Estimates, from a fitted model

# ML-estimated band gap [eV]; ML-estimated volume per atom [Å³]; ML-estimated formation enthalpy [eV/atom]
Cu0.3948Ag0.0252Bi2Se3 is 0.63 27.4 -0.32
Sr2ZnCrO6 is 1.72 12.35 -2.44
In0.96Ga0.04As is 0.44 27.7 -0.29
Sr2SnSe2Te2 is 1.11 32.4 -1.31
Ag15As3P2Se17 is 1.67 23.3 -0.14
La1.88Bi0.12SeO2 is 2.93 20.3 -3.36
Cu1.5Ag0.5ZnSnSe4 is 0.98 23.6 -0.47
KNdGeS4 is 3.16 25.9 -1.48
Bi2NaO6Ta is 3.00 14.06 -2.02
NaSr3B5Ir2O15 is 2.20 11.72 -2.43
S4Bi2Cl7 is 2.21 27.9 -0.61
Na2MnGe2Te6 is 0.90 31.2 -0.47
TaCuNO2 is 1.68 11.57 -1.64
Ag0.088Cu0.792Al0.815Ge0.17S2 is 2.62 18.92 -0.88
ordered K1.5Na0.5HfO3 is 5.18 15.96 -2.84
SrO3H5Br is 5.89 11.71 -1.55
GaSb4Te8 is 0.34 31.3 -0.19
GaP0.6Sb0.4 is 1.51 23.3 -0.38
K6CdTe2.4S1.6 is 2.52 36.0 -1.17
Sr0.05Ba1.95MnAg1.86S2O2 is 1.51 19.16 -1.76
GdGa(TaO4)2 is 4.85 11.83 -3.12
Ga0.4In1.6S3 is 2.41 23.3 -0.81
FeH4N2 is 2.83 8.84 -0.25
Ga5P3Se2S is 2.16 21.7 -0.72
CsInZnS3 is 3.26 27.9 -1.12
Sb2Se2.53O0.47 is 1.12 25.5 -0.39
BaMgTe0.95S0.05F is 2.47 25.4 -2.43
Co2S3 is 0.52 14.78 -0.53
LiZn2FeO4 is 2.57 11.09 -1.85
Se4CuSnPb is 0.73 26.0 -0.40
Nd2MoO6 is 3.36 14.02 -3.09
Bi3GaS6 is 1.44 24.5 -0.46